Surrogate-model predictions

compound & symmetry & system & method & remark & result \\
\hline
wurtzite GaN & P63mc & complex of C replacing a N atom and a Na_i interstitial & estimated HSE06 & shallow levels aren't counted & +1/0 charge-state transition energy above the VBM 0.33 eV \\
Hf0.5Zr0.5O2 in hafnia's polar orthorhombic form, with Hf and Zr in alternate (001) planes & - & Ta on Hf's site next to Ta on Hf's site & ML-predicted HSE06 & shallow levels aren't counted & transition level above valence band (-4/-6) 5.55 eV \\
beta-Ga2O3 & C2/m & Nb_Ga-Co_i pair & ML-estimated HSE06 & shallow levels aren't counted & transition level above valence band (+2/+1) 3.03 eV \\
4H-SiC & - & Be on C's site next to Mg on Si's site & ML-HSE06 & shallow levels aren't counted & energy of the +1/0 transition above the valence band top 0.42 eV \\
wurtzite AlN & - & Te on the N sublattice adjacent to the Y-on-Al substitution & surrogate HSE06 & shallow levels aren't counted & (+1/0) level measured from the valence band maximum 5.05 eV \\
monoclinic HfO2 & P21/c & one Be atom in an interstitial position adjacent to C at a site normally held by O & estimated HSE06 & shallow levels aren't counted & 0/-2 thermodynamic level (from VBM) 5.26 eV \\
hexagonal BN & - & nearest-neighbour pair of H at an interstitial site and substitutional I on the N site & ML-HSE06 & shallow levels aren't counted & E(+3/+1) − E_VBM 0.58 eV \\